{"formula": "AgAl3Sb2Te2", "sg": "P-4m2", "xc": "ML-r²SCAN+rVV10 and r²SCAN", "electron polaron coupling constant α": 0.173}
{"formula": "trigonal CaGe₄O₉", "sg": "P321, No. 150", "xc": "ML-r2SCAN", "electron effective mass along c [m_0]": 0.36}